Surrogate-model predictions

| crystal | symmetry | case | method | remark | result |
|---|---|---|---|---|---|
| 4H-SiC | - | complex of Mg on the Si sublattice and a single In atom replacing Si at nearest-neighbour separation | ML-estimated HSE06 | shallow levels aren't counted | transition level above valence band (-1/-2) 1.08 eV |
| θ-Al2O3 | - | substitutional Li on the Al sublattice paired with Na at an Al site | ML-HSE06 | - | binding energy of the neutral pair 1.69 eV |
| monoclinic HfO2 | P21/c | nearest-neighbor pair of substitutional Sr on the Hf sublattice and Ba on the Hf site | ML-HSE06 | shallow levels aren't counted | location of ε(-2/-4) above the valence band edge 2.27 eV |
| wurtzite GaN | - | nearest-neighbour pair of interstitial Li and the Li_i defect | ML-HSE06 | - | pair binding energy at total charge +2 -0.29 eV |
| monoclinic ZrO2 | - | substitutional Ta on the Zr sublattice beside Re in place of one Zr atom | surrogate HSE06 | - | complex binding energy, Re_Zr(0) + Ta_Zr(0) → Re_Zr–Ta_Zr(0) 0.21 eV |
| c-Si | - | Co_i interstitial next to a Na_i interstitial | ML-estimated HSE06 | - | binding energy (positive if they attract) (Fermi level at the valence band's top) -0.28 eV |